Estimated by a model fitted to DFT

Compound & Theory & Remark & Work of separation [J/m²] \\
\hline
fluorite-type PtIn₂(111) grown on hexagonal Cd(101̄1) & ML-predicted r²SCAN+rVV10 & - & 1.42 \\
TiSi₂(010) [Cmcm] grown on cubic CoAl₂O₄(100) & ML-predicted r²SCAN+rVV10 & this method failed a lab check: work of separation & 2.27 \\
bcc Na(110) grown on orthorhombic Sr₃Sn₂O₇(100) & ML-predicted r²SCAN+rVV10 & this method failed a lab check: work of separation & 0.51 \\
orthorhombic FeAl₃Si₂(100) grown on orthorhombic Ti₃B₄(001) & ML-predicted r²SCAN+rVV10 & - & 3.29 \\
hexagonal Ta₂GaC(0001) grown on hexagonal MnSb(101̄0) & ML-predicted r²SCAN+rVV10 & - & 3.02 \\
Pm-3m CoGa(111) on P63/mcm Ta5N6(0001) & ML-predicted r²SCAN+rVV10 & - & 3.23 \\
orthorhombic Co₂Si(101) grown on tetragonal CuAl₂(110) & ML-predicted r²SCAN+rVV10 & - & 4.17 \\
cubic Na₂S(111) grown on β-YSF(0001) & ML-predicted r²SCAN+rVV10 & - & 0.98 \\